Approximate values from a learned model for real and hypothetical materials:

largely disordered Pb₃Zr gate on a-Al₂O₃, with 2 O/nm² at the interface; ML-DFT (r2SCAN) (remark: a learned potential made the glass); unrelaxed Wad 1.79 J/m²
Au2O(SeO3)2 [Pba2], N on O's site; ML-DD-RSH-CAM (remark: further charges may be stable); acceptor ionization energy (0/-) 2.69 eV